Crystal  Symmetry  Functional  Hole effective mass [mₑ]
Nb₃SeF₃H₄  P3m1  ML-r²SCAN+rVV10  2.0